Surrogate-model predictions

When Mn on Ga's site next to Zr on Ga's site in wurtzite GaN is calculated with estimated HSE06, the binding energy (positive if they attract) (Fermi level at mid-gap) is 0.61 eV.
When P at a site normally held by Si adjacent to Ag at a site normally held by C in 4H-SiC is calculated with ML-HSE06, the binding energy (positive if they attract) (Fermi level at the valence band's top) is 0.04 eV.
We ran ML-predicted HSE06 on a complex of the Ni interstitial and the C monovacancy at nearest-neighbour separation in diamond and found that its complex binding energy, v_C(-1) + Ni_i(-1) → v_C–Ni_i(-2) is 6.01 eV.
When the S_O substitutional defect in the first coordination shell of Mn at an interstitial site in polar orthorhombic HfO2 is calculated with estimated HSE06, the binding energy for S_O(0) + Mn_i(+2) → S_O–Mn_i(+2) is 0.48 eV.
When O substituting for Al next to Ta substituting for Al in α-Al2O3 [R-3c] is calculated with ML-predicted HSE06, the binding energy (positive if they attract) (O_Al(-2) + Ta_Al(+1) → O_Al–Ta_Al(-1)) is 3.41 eV.
We ran ML-estimated HSE06 on phosphorus at an aluminum site beside chlorine on the nitrogen site in wurtzite AlN and found that its fixed-charge binding energy (q = 0) is 3.32 eV.
We ran estimated HSE06 on a complex of substitutional Sr on the Hf site and C substituting for O at nearest-neighbour separation in HfZrO4 [Pc] (an ordered alloy) and found that its binding energy associated with C_O(-2) + Sr_Hf(-2) → C_O–Sr_Hf(-4) is -1.28 eV.
When the nearest-neighbour pair of Sn on the B sublattice and Be at a site normally held by B in h-BN [P63/mmc] is calculated with surrogate HSE06, the E_B (neutral) is 4.12 eV.